Estimated by a model fitted to DFT

estimated DFT-HSE06 run on β-Ga2O3, complex formed by a Sr substitutional on Ga and a Hf substitutional on Ga (remark: shallow levels aren't counted) finished: transition level below conduction band (+1/0) = 3.57 eV
surrogate DFT-HSE06 run on 4H-SiC, complex formed by a F substitutional on C and a B substitutional on C finished: binding energy (positive if they attract) (Fermi level at mid-gap) = 1 eV